Values estimated by a neural network for possibly hypothetical materials

With ML-r2SCAN+rVV10, we obtain for monolayer GaS on Pt3Sn(111) a work per unit area to rigidly separate the interface of 0.42 J/m2.
With ML-r2SCAN+rVV10, we obtain for monolayer PtS2 on VN(100) a work per unit area to rigidly separate the interface of 0.95 J/m2.
Calculations on a Ni(111) contact to 1L-SnSe with ML-r2SCAN+rVV10 yield a work per unit area to rigidly separate the interface of 1.70 J/m2.
With ML-r2SCAN+rVV10, we obtain for monolayer HfS2 on Fe(110) a work per unit area to rigidly separate the interface of 1.65 J/m2.
Calculations on a HfN(100) contact to 1L-ZrS₂ with ML-r2SCAN+rVV10 yield a work per unit area to rigidly separate the interface of 2.18 J/m2.
With ML-r2SCAN+rVV10, we obtain for a TiN(110) contact to 1L-SnSe₂ a work per unit area to rigidly separate the interface of 3.55 J/m2.
Calculations on monolayer SnO on Ir(100) with ML-r2SCAN+rVV10 yield a work per unit area to rigidly separate the interface of 2.82 J/m2.
With ML-r2SCAN+rVV10, we obtain for a 1T-TaSe₂ contact to 1L-SnSe a work per unit area to rigidly separate the interface of 0.39 J/m2.
Calculations on an Ag(100) contact to 1L-Sb₂Te₃ with ML-r2SCAN+rVV10 yield a work per unit area to rigidly separate the interface of 0.85 J/m2.
With ML-r2SCAN+rVV10, we obtain for a Ta(111) contact to 1L-WSSe (Se side down) a work per unit area to rigidly separate the interface of 1.20 J/m2.
With ML-r2SCAN+rVV10, we obtain for a Zn(0001) contact to 1L-MoSi₂N₄ a work per unit area to rigidly separate the interface of 0.37 J/m2.
With ML-r2SCAN+rVV10, we obtain for monolayer MoSe2 on NbS2 a work per unit area to rigidly separate the interface of 0.36 J/m2.
With ML-r2SCAN+rVV10, we obtain for a Nb(110) contact to 1L-PtS₂ a work per unit area to rigidly separate the interface of 5.05 J/m2.
With ML-r2SCAN+rVV10, we obtain for monolayer SnS on ZrSiSe a work per unit area to rigidly separate the interface of 0.34 J/m2.
Calculations on an AuAl₂(111) contact to 1L-SnO with ML-r2SCAN+rVV10 yield a work per unit area to rigidly separate the interface of 0.81 J/m2.
Calculations on monolayer ZrSe3 on Fe(110) with ML-r2SCAN+rVV10 yield a work per unit area to rigidly separate the interface of 2.51 J/m2.
With ML-r2SCAN+rVV10, we obtain for a Mg(101̄0) contact to 1L-SnO a work per unit area to rigidly separate the interface of 0.37 J/m2.
With ML-r2SCAN+rVV10, we obtain for a Sn(101) contact to 1L-MoSSe (S side down) a work per unit area to rigidly separate the interface of 0.41 J/m2.
With ML-r2SCAN+rVV10, we obtain for a Pd(100) contact to 1L-α-In₂Se₃ (octahedral In down) a work per unit area to rigidly separate the interface of 2.12 J/m2.
With ML-r2SCAN+rVV10, we obtain for a RhTe₂ contact to 1L-HfSe₂ a work per unit area to rigidly separate the interface of 0.28 J/m2.
With ML-r2SCAN+rVV10, we obtain for a ZrC(100) contact to 1L-ZrS₂ a work per unit area to rigidly separate the interface of 0.90 J/m2.
With ML-r2SCAN+rVV10, we obtain for a VSe₂ contact to 1L-GaTe a work per unit area to rigidly separate the interface of 0.26 J/m2.
Calculations on monolayer GaS on As(0001) with ML-r2SCAN+rVV10 yield a work per unit area to rigidly separate the interface of 0.22 J/m2.
Calculations on a 1T-TaSe₂ contact to 1L-BiOBr with ML-r2SCAN+rVV10 yield a work per unit area to rigidly separate the interface of 0.23 J/m2.
Calculations on a NiSi₂(110) contact to 1L-SnS with ML-r2SCAN+rVV10 yield a work per unit area to rigidly separate the interface of 0.62 J/m2.
Calculations on monolayer ZrS2 on Ni(100) with ML-r2SCAN+rVV10 yield a work per unit area to rigidly separate the interface of 2.08 J/m2.
With ML-r2SCAN+rVV10, we obtain for monolayer PbI2 on NbN(100) a work per unit area to rigidly separate the interface of 1.02 J/m2.
With ML-r2SCAN+rVV10, we obtain for a Zn(101̄0) contact to 1L-Sb₂Te₃ a work per unit area to rigidly separate the interface of 0.45 J/m2.
With ML-r2SCAN+rVV10, we obtain for a HfSiS contact to 1L-antimonene a work per unit area to rigidly separate the interface of 0.28 J/m2.
Calculations on an Al(100) contact to 1L-SnS with ML-r2SCAN+rVV10 yield a work per unit area to rigidly separate the interface of 0.50 J/m2.
Calculations on a PdBi₂ contact to 1L-PtS₂ with ML-r2SCAN+rVV10 yield a work per unit area to rigidly separate the interface of 0.44 J/m2.
With ML-r2SCAN+rVV10, we obtain for monolayer GeS on RhTe2 a work per unit area to rigidly separate the interface of 0.35 J/m2.